# Neural-network predictions (not simulated directly)

ML-r2SCAN gives AlPbBrO6 (P312, trigonal) (T/K = 300) a median lifetime (heat carriers) of 7 ps.
ML-r2SCAN gives Be3MgO4 (I-42m, tetragonal) (T/K = 300) a median lifetime (heat carriers) of 10 ps.
ML-r2SCAN+U gives CuCo2As2O8 (P-1, triclinic) (T/K = 300) a median lifetime (heat carriers) of 13 ps.
ML-r2SCAN+U predicts that Mo3MgRa2F15 (Fdd2, orthorhombic) (T/K = 300) has a median lifetime (heat carriers) of 5 ps.
ML-r2SCAN+U predicts that SrAl2O4 (Fd-3m) (at 300 K) has a median lifetime (heat carriers) of 2.2 ps.
ML-r2SCAN gives Ho2SrTe4 (R-3m, rhombohedral) (T/K = 300) a median lifetime (heat carriers) of 17 ps.
ML-r2SCAN gives ThLa2Te5 (Pnma, orthorhombic) (T/K = 300) a median lifetime (heat carriers) of 11 ps.
ML-r2SCAN predicts that TaZnO3F (P-1, triclinic) (T/K = 300) has a median lifetime (heat carriers) of 5 ps.
ML-r2SCAN+rVV10 predicts that C8H7CoNO5 (P212121) (at 300 K) has a median lifetime (heat carriers) of 5 ps.
ML-r2SCAN predicts that Bi2Sn3Ca3B8O24 (Ibca, orthorhombic) (T/K = 300) has a median lifetime (heat carriers) of 7 ps.
ML-r2SCAN gives CuAlSiO5H (P21/c, monoclinic) (T/K = 300) a median lifetime (heat carriers) of 16 ps.
ML-r2SCAN predicts that ZnSrO6 (P4/mmm, tetragonal) (T/K = 300) has a median lifetime (heat carriers) of 2.3 ps.